rhombohedral chromium molybdenum oxide (Cr3MoO6) (#146) was studied in ML-r²SCAN+U, with HSE06's ε∞, where its static dielectric constant κ equals 12.